Approximate values from a learned model for materials that may not exist.

When the (10-1) surface of Cs2KBa2W2O8(AsO4) [P-1, No. 2] (from the bulk band edges) is calculated with ML-DFT-HSE06, the E_vac − E_VBM is 5.89 eV.
We ran ML-DFT-r2SCAN on Sc3FeO6(011) [Pcca, No. 54] and found that its surface energy is 1.31 J/m².
When V4Sr2O(100) [C2/m, No. 12] is calculated with ML-DFT-r2SCAN, the surface energy is 0.55 J/m².
When In0.0625Al0.5625Ga0.375As/In0.0625Ga0.9375As on GaAs(001) is calculated with ML-HSE06 + spin-orbit coupling (remark: this method failed a lab check), the E_c(In0.0625Ga0.9375As) - E_c(In0.0625Al0.5625Ga0.375As) is -0.41 eV.
We ran ML-DFT-r2SCAN on ZnO2 [Pa-3] and found that its effective mass of holes is 1.18 m0.
We ran ML-r²SCAN+rVV10 with HSE06 band edges on a Nb_Mo center in molybdenum diselenide [R3m, No. 160] (in the growth that favours it most) (remark: further charges may be stable) and found that its defect formation energy E^f for a mid-gap Fermi level is -0.45 eV.
We ran ML-r²SCAN+rVV10 on Ge2Sb2Te5(0001) deposited on rhombohedral WS2(0001) (remark: this method failed a lab check) and found that its ideal work of separation (W_sep) is 0.29 J/m².
When F-43m AlP(110) on I41/a SrMoO4(001) is calculated with ML-r²SCAN+rVV10 (remark: this method failed a lab check), the ideal work of separation (W_sep) is 0.94 J/m².
We ran ML-DFT-r2SCAN on NaSi2P2H7 [Pm, No. 6] and found that its ΔE_f is -0.12 eV per atom.
When SiO2/HfO2 (amorphous, oxide dipole layer with Ca/Dy = 75/25) is calculated with ML-DFT-r2SCAN (remark: a learned potential made the glass; this method failed a lab check; the HfO2 is largely crystalline), the ΔV_th is -0.770 V.
When PbDyBi3Si3O13 [P-3, No. 147] is calculated with ML-DFT-r2SCAN, the electron effective mass is 0.98 m0.
We ran ML-DFT-HSE06 on a Mn_Ga center in Lu3Ga5O12 garnet (remark: further charges may be stable) and found that its (+/0) level relative to the valence band maximum is 2.18 eV.
We ran ML-DFT-r2SCAN on WAlP2S [P-3m1, No. 164] and found that its modulus of rigidity is 26.7 GPa.
We ran an ML model of the study of adsorption in HSE06+D4 (starting from r²SCAN's structures) on Sr3ZrO5(10-11) [P-6m2, No. 187] and found that its HSE06+D4 adsorption energy of fluorine is -0.72 eV.
We ran ML-DFT-r2SCAN on Ba6La2Zn4PtAu7 [P2/m] and found that its electrical resistivity at 300 K is 82 uOhm cm.
When Al2TaO5 [P4/ncc] is calculated with ML-DFT-r2SCAN, the modulus of rigidity is 103 GPa.
We ran ML-DFT-r2SCAN on glassy Zn0.4Ga0.29Sn0.17In0.14Ox (remark: a learned potential made the glass) and found that its static dielectric constant ε_0 is 13.7.
When the KTaO3/La0.5Y0.5Sc0.5In0.5O3 heterojunction, (001) orientation, at the in-plane lattice constant of SrTiO3 is calculated with an ML model of a dielectric-dependent hybrid + spin-orbit coupling (remark: this method failed a lab check), the E_c(La0.5Y0.5Sc0.5In0.5O3) - E_c(KTaO3) is 2.92 eV.
When NbCr3SbTe10Pt2 [Pm, No. 6] is calculated with ML-DFT-HSE06, the predicted electronic band gap is 0.00 eV.
We ran ML-r²SCAN+D3 on glassy Te0.63Ge0.24Si0.13 (remark: a learned potential made the glass) and found that its formation energy E_f is 0.05 eV per atom.
When glassy Si0.67P0.15La0.12Ti0.06Ox is calculated with ML-r²SCAN+rVV10 (remark: a learned potential made the glass), the density is 2.85 g cm⁻³.
We ran ML-DFT-HSE06 on CsTi(SO4)2 [P-3] and found that its high-frequency dielectric constant ε_∞ is 2.53.
When AcAu2(SeO4)4 [P4/mmm] is calculated with ML-r²SCAN and HSE06, the high-frequency dielectric constant ε_∞ is 3.12.
When glassy Se0.69P0.17Sb0.14 is calculated with ML-r²SCAN+rVV10 (remark: a learned potential made the glass), the density is 4.36 g cm⁻³.